Estimates for ideal, clean interfaces

compound & functional & remark & work of separation [J/m²] \\
\hline
P6$_4$22 TaSi$_2$(0001) grown on P$\bar{3}$1m PbSb$_2$O$_6$(11$\bar{2}$0) & estimated r2SCAN+rVV10 & this method failed a lab check: work of separation & 2.7 \\
Cmce P(010) grown on P$\bar{4}$m2 InGaSb$_2$(112) [zincblende (110)] & estimated r2SCAN+rVV10 & - & 0.2 \\